Estimated by a model fitted to DFT

At the surrogate HSE06 level, interstitial H next to interstitial Ni in monoclinic HfO2 shows a fixed-charge binding energy for H_i(-1) + Ni_i(0) → H_i–Ni_i(-1) of 0.46 eV.
At the ML-estimated HSE06 level, a defect pair of vanadium at an interstitial site and substitutional silver in silicon (remark: shallow levels aren't counted) shows a transition level above valence band (+2/+1) of 0.13 eV.